Estimates from a network trained on simulations for possibly hypothetical materials.

With ML-r2SCAN with HSE06 band edges, we obtain for a F atom occupying an O lattice site (F(O)) in Nb₂Bi₂BaO₉ (Cmc2₁) (growth conditions giving the lowest defect formation energy) (remark: further charges may be stable) a defect formation energy at mid-gap of -0.69 eV.